# Approximate values from a learned model for known or invented materials (not simulated directly)

We ran ML-r2SCAN on a-SiO2/(W,Ti)Ox/a-HfO2 (W:Ti = 75:25 in the interlayer) (remark: a learned potential made the glass; this method failed a lab check; the HfO2 is largely crystalline) and found that its Vt shift is -0.19 V.